Surrogate-model predictions

The first-neighbour pair formed by Al on the Ga sublattice and Ni at an interstitial site in wurtzite GaN (P63mc) was studied in ML-estimated HSE06, where its energy released by the reaction Al_Ga(0) + Ni_i(0) → Al_Ga–Ni_i(0) equals 0.05 eV.

The Lu_Hf-N_O complex in monoclinic HfO2 (P21/c) was studied in ML-HSE06, where its binding energy of the neutral pair equals 1.63 eV.

O at a site normally held by C immediately neighbouring one Ge atom in place of a host C atom in 4H-SiC was studied in estimated HSE06, where its binding energy (Fermi level at the valence band's top) equals 0 eV.